Values estimated by a neural network for known or invented materials (not calculations).

Ca3 I8 Na2 [No. 12] was studied in ML-r2SCAN shifted to the HSE06 gap, where its energy at which direct absorption first reaches 1 per micrometre equals 5.12 eV.

Cd8 Ga6 Te19 Zn2 [No. 2] was studied in ML-r2SCAN+rVV10 shifted to the HSE06 gap, where its energy at which direct absorption first reaches 1 per micrometre equals 1.77 eV.

Al2 Ga4 Hf1 Mn2 S14 [No. 1] was studied in ML-r2SCAN+rVV10 shifted to the HSE06 gap, where its energy at which direct absorption first reaches 1 per micrometre equals 1.12 eV.

Within ML-r2SCAN shifted to the HSE06 gap, Bi1 Cr1 O6 Tl1 [No. 163] is found to have an energy at which direct absorption first reaches 1 per micrometre of 1.57 eV.

Li2 O3 Pb2 [No. 199] was studied in ML-r2SCAN shifted to the HSE06 gap, where its energy at which direct absorption first reaches 1 per micrometre equals 2.71 eV.

Within ML-r2SCAN shifted to the HSE06 gap, O8 Pd1 Se2 Sr1 [No. 148] is found to have an energy at which direct absorption first reaches 1 per micrometre of 3.97 eV.

Within ML-r2SCAN shifted to the HSE06 gap, double perovskite Sr₂MgUO₆ is found to have an energy at which direct absorption first reaches 1 per micrometre of 4.58 eV.

Be12 Na1 Rb7 S16 [No. 3] was studied in ML-r2SCAN shifted to the HSE06 gap, where its energy at which direct absorption first reaches 1 per micrometre equals 4.71 eV.

Within ML-r2SCAN+U shifted to the HSE06 gap, Co1 O8 P2 Sr2 [No. 14] is found to have an energy at which direct absorption first reaches 1 per micrometre of 5.30 eV.

Within ML-r2SCAN shifted to the HSE06 gap, Cu3 In2 O14 Ra4 Ti2 [No. 223] is found to have an energy at which direct absorption first reaches 1 per micrometre of 3.21 eV.

Within ML-r2SCAN+rVV10 shifted to the HSE06 gap, B16 Br10 N4 [No. 5] is found to have an energy at which direct absorption first reaches 1 per micrometre of 2.17 eV.

Co1 K2 O6 Se2 [No. 166] was studied in ML-r2SCAN+U shifted to the HSE06 gap, where its energy at which direct absorption first reaches 1 per micrometre equals 4.97 eV.

Within ML-r2SCAN+rVV10 shifted to the HSE06 gap, Ba3 P2 S7 [No. 173] is found to have an energy at which direct absorption first reaches 1 per micrometre of 3.66 eV.

Within ML-r2SCAN+rVV10 shifted to the HSE06 gap, C₇H₆CoN₄ [No. 15] is found to have an energy at which direct absorption first reaches 1 per micrometre of 3.94 eV.

Ba4SnSiS8 [Pmc21] was studied in ML-r2SCAN+rVV10 shifted to the HSE06 gap, where its energy at which direct absorption first reaches 1 per micrometre equals 3.54 eV.

Pb2EuPuO6 [P21/c] was studied in ML-r2SCAN shifted to the HSE06 gap, where its energy at which direct absorption first reaches 1 per micrometre equals 2.20 eV.

Within ML-r2SCAN+rVV10 shifted to the HSE06 gap, B4 Cd3 Hg6 S11 [No. 45] is found to have an energy at which direct absorption first reaches 1 per micrometre of 1.92 eV.

Within ML-r2SCAN shifted to the HSE06 gap, Bi1 F1 Mo1 O4 [No. 12] is found to have an energy at which direct absorption first reaches 1 per micrometre of 4.81 eV.

Within ML-r2SCAN+rVV10 shifted to the HSE06 gap, Bi4 Cd1 Te7 [No. 164] is found to have an energy at which direct absorption first reaches 1 per micrometre of 1.04 eV.

As1 Mg6 N1 Sb2 [No. 225] was studied in ML-r2SCAN shifted to the HSE06 gap, where its energy at which direct absorption first reaches 1 per micrometre equals 1.33 eV.

LiS3 [P21/c] was studied in ML-r2SCAN shifted to the HSE06 gap, where its energy at which direct absorption first reaches 1 per micrometre equals 2.29 eV.

MnCa2Te3 [Pnma] was studied in ML-r2SCAN+rVV10 shifted to the HSE06 gap, where its energy at which direct absorption first reaches 1 per micrometre equals 2.58 eV.

Within ML-r2SCAN+rVV10 shifted to the HSE06 gap, C₁₂H₈ClNO₅S [No. 2] is found to have an energy at which direct absorption first reaches 1 per micrometre of 3.39 eV.

Within ML-r2SCAN+rVV10 shifted to the HSE06 gap, C₁₉H₁₅OPa [No. 121] is found to have an energy at which direct absorption first reaches 1 per micrometre of 3.70 eV.

Br1 Cu1 Se2 [No. 14] was studied in ML-r2SCAN+rVV10 shifted to the HSE06 gap, where its energy at which direct absorption first reaches 1 per micrometre equals 1.76 eV.

Sn4Y3F17 [P1] was studied in ML-r2SCAN shifted to the HSE06 gap, where its energy at which direct absorption first reaches 1 per micrometre equals 5.05 eV.

Au2 Cu1 Rb1 S2 [No. 12] was studied in ML-r2SCAN+rVV10 shifted to the HSE06 gap, where its energy at which direct absorption first reaches 1 per micrometre equals 2.54 eV.

As1 Ba1 Cu1 S3 [No. 115] was studied in ML-r2SCAN shifted to the HSE06 gap, where its energy at which direct absorption first reaches 1 per micrometre equals 2.25 eV.

Within ML-r2SCAN+rVV10 shifted to the HSE06 gap, Ba5 O1 Se4 [No. 139] is found to have an energy at which direct absorption first reaches 1 per micrometre of 2.86 eV.

Within ML-r2SCAN+U shifted to the HSE06 gap, La13 Ti7 [No. 2] is found to have an energy at which direct absorption first reaches 1 per micrometre of 0.76 eV.

Within ML-r2SCAN+rVV10 shifted to the HSE06 gap, C₂₆H₃₆FeO₄P₂ [No. 2] is found to have an energy at which direct absorption first reaches 1 per micrometre of 5.00 eV.

Tl2PbUTe4 [P-3] was studied in ML-r2SCAN+rVV10 shifted to the HSE06 gap, where its energy at which direct absorption first reaches 1 per micrometre equals 1.57 eV.